Surrogate-model predictions

When monoclinic NbSb2(10-1) deposited on hexagonal Nd(0001) is calculated with ML-predicted r2SCAN+rVV10, the work of separation is 2.1 J/m². When Pm-3m RuAl(110) on P42/mnm RuO2(110) is calculated with ML-predicted r2SCAN+rVV10, the work of separation is 3.13 J/m². We ran ML-predicted r2SCAN+rVV10 on A15 Nb3Au(100) deposited on tetragonal Ta5Ge3(110) and found that its work of separation is 4.23 J/m². When Re(0001) on ThO2(110) is calculated with ML-predicted r2SCAN+rVV10 (remark: this method failed a lab check: a work of adhesion's change between two substrates), the work of separation is 1.29 J/m². When β-W(110) deposited on orthorhombic GdAlO3(100) is calculated with ML-predicted r2SCAN+rVV10 (remark: this method failed a lab check: work of separation), the work of separation is 2.7 J/m². When Ce(111) on Li-terminated LiAlO2(101) is calculated with ML-predicted r2SCAN+rVV10 (remark: this method failed a lab check: a work of adhesion's change between two substrates), the work of separation is 1.14 J/m². We ran ML-predicted r2SCAN+rVV10 on Ce(111) on Na2O(111) (remark: this method failed a lab check: a work of adhesion's change between two substrates) and found that its work of separation is 0.98 J/m². We ran ML-predicted r2SCAN+rVV10 on Fm-3m AcH2(111) on P4/mmm FePd(101) and found that its work of separation is 2.23 J/m². When fcc Au(110) deposited on hexagonal Ta4AlC3(0001) is calculated with ML-predicted r2SCAN+rVV10, the work of separation is 3.71 J/m². When Pm-3m ErMg(110) on Fm-3m Mg2Ge(111) is calculated with ML-predicted r2SCAN+rVV10 (remark: this method failed a lab check: work of separation), the work of separation is 1.46 J/m². When orthorhombic Pd3S(001) deposited on cubic TiRu(110) is calculated with ML-predicted r2SCAN+rVV10, the work of separation is 3.54 J/m². When monoclinic Pd7Se2(001) deposited on orthorhombic ZnGeN2(010) is calculated with ML-predicted r2SCAN+rVV10 (remark: this method failed a lab check: work of separation), the work of separation is 1.74 J/m². When monoclinic Sb2AsS2(20-1) deposited on cubic GaP(110) is calculated with ML-predicted r2SCAN+rVV10, the work of separation is 0.42 J/m². We ran ML-predicted r2SCAN+rVV10 on Cmcm TiSi2(010) on I-43d Sc4C3(110) (remark: this method failed a lab check: work of separation) and found that its work of separation is 2.34 J/m². When Ba(110) on Ta2C(01−12) is calculated with ML-predicted r2SCAN+rVV10 (remark: this method has passed no lab check, and failed one on pairs that react), the work of separation is 1.76 J/m². We ran ML-predicted r2SCAN+rVV10 on P-6m2 MoP(10-11) on Pmmn TaNi3(010) and found that its work of separation is 4.67 J/m². When hcp Os(10-10) deposited on rhombohedral NaYS2(0001) is calculated with ML-predicted r2SCAN+rVV10 (remark: this method failed a lab check: work of separation), the work of separation is 0.57 J/m². We ran ML-predicted r2SCAN+rVV10 on cubic YB12(110) deposited on Chevrel-phase Mo3Te4(01-12) and found that its work of separation is 1.32 J/m². When NaTl-type LiGa(110) deposited on cubic V3Sb(110) is calculated with ML-predicted r2SCAN+rVV10, the work of separation is 3.27 J/m². We ran ML-predicted r2SCAN+rVV10 on orthorhombic Ag3Sn(001) deposited on cubic ScSe(100) and found that its work of separation is 1.03 J/m². We ran ML-predicted r2SCAN+rVV10 on orthorhombic Cu2GeTe3(010) deposited on tetragonal AgGaSe2(101) (remark: this method failed a lab check: work of separation) and found that its work of separation is 0.36 J/m². We ran ML-predicted r2SCAN+rVV10 on MAX-phase Zr2InN(0001) deposited on cubic CdSe(111)A (remark: this method failed a lab check: work of separation) and found that its work of separation is 2.76 J/m². When P6/mmm YbSi2(11-20) on P63/mcm Zr5Al3C(0001) is calculated with ML-predicted r2SCAN+rVV10, the work of separation is 2.85 J/m². When TiSi2(021) [Cmcm] deposited on cubic Ir(111) is calculated with ML-predicted r2SCAN+rVV10, the work of separation is 4.63 J/m².